# Machine-learning estimates for known or invented materials

Q: What does ML-r2SCAN with HSE06 band edges give for cobalt replacing zinc in Ag2CdZn3Ga2S8 (P1, no. 1) (remark: further charges may be stable)?
A: The (0/-) thermodynamic transition level above the valence band edge is 2.53 eV.

Q: What does ML-DD-RSH-CAM give for magnesium replacing indium in Na3Tm2InSe6 (C2/m, no. 12) (remark: further charges may be stable; 4f levels left out)?
A: The (0/-) thermodynamic transition level above the valence band edge is 0.35 eV.